ML estimates for materials that may not exist (not calculations)

ML-r2SCAN+rVV10 with HSE06 band edges run on Pt(001) on CaZrO3(001) (orthorhombic perovskite structure) finished: φBn = 2.6 eV
ML-r2SCAN+rVV10 with HSE06 band edges run on Sn(100) on Li₃PO₄(010) (lithiophosphate structure) finished: φBn = 4.6 eV
ML-r2SCAN+rVV10 with HSE06 band edges run on Zr(0001) on Ga₂O₃(010) (β-gallia structure) finished: φBn = 0.4 eV
ML-r2SCAN+rVV10 with HSE06 band edges run on Cd(0001) on HfO₂(001) (tetragonal zirconia structure) finished: φBn = 1.2 eV
ML-r2SCAN+rVV10 with HSE06 band edges run on Pb(111) on TiO2(100) (rutile structure) finished: φBn = 0.3 eV
ML-r2SCAN+rVV10 with HSE06 band edges run on Zr(0001) on MgGa₂O₄(001) (spinel structure) finished: φBn = 0.7 eV
ML-r2SCAN+rVV10 with HSE06 band edges run on Pb(111) on MgWO₄(1̄11) (wolframite structure) finished: φBn = 0.4 eV
ML-r2SCAN+rVV10 with HSE06 band edges run on CuZn(110) on TiO₂(100) (rutile structure) finished: φBn = 0.3 eV
ML-r2SCAN+rVV10 with HSE06 band edges run on Pd(001) on AlN(112̄0) (wurtzite structure) finished: φBn = 3.5 eV
ML-r2SCAN+rVV10 with HSE06 band edges run on Ag(001) on SrSnO3(001) (orthorhombic perovskite structure) finished: φBn = 0.4 eV
ML-r2SCAN+rVV10 with HSE06 band edges run on CuZn(110) on LaInO₃(100) (orthorhombic perovskite structure) finished: φBn = 1.5 eV
ML-r2SCAN+rVV10 with HSE06 band edges run on CuZn(110) on Mg₂SiO₄(100) (olivine structure) finished: φBn = 3.4 eV